Properties predicted by machine learning (not first-principles results):

Formula, Functional, Remark, Young's modulus (Y) [GPa]
amorphous Cr at 2.869 g/cm³, ML-r²SCAN+rVV10, a learned potential made the glass, 250